Estimates, from a fitted model

Columns: ML-estimated hardness [HV]; ML-estimated bulk modulus [GPa]; ML-estimated Debye temperature [kelvins]; ML-estimated enthalpy of formation [eV/atom]
Co₃Al: 320 170 420 -0.25
Na₂Mo₉S₁₁: 377 68 290 -0.83
ZnH₁₂P₂O₁₂: 136 30 390 -1.49
YbV₂: 275 80 210 0.03
TbO4: 397 64 330 -1.97
CoNiIF9: 248 25 260 -1.84
Cu₀.₀₅Te₂.₈₇₁As₁.₉Se₀.₀₂₉: 134 32 180 -0.05
LiS₄Bi: 170 35 230 -0.53
B₂Ti₀.₄Zr₀.₆: 2368 240 1000 -1.08
HfNbSe: 510 100 290 -0.90
InMoB: 695 180 420 -0.20
Pt₀.₇Ir₀.₃: 120 300 290 0.07
Zn₂BaNi₂ (#139): 296 57 220 -0.19
ErFe₁₀Pd₂: 583 140 360 -0.11
Ta₀.₉₉Re₀.₀₁: 124 200 260 -0.03
CsAl2F7: 375 45 380 -3.77